Properties predicted by machine learning for materials that may not exist (not calculations).

compound, symmetry, method, estimated band gap [eV]
Ga₂GeMg₃Zr₃, "P6̄2m, no. 189", ML-r²SCAN, 0.00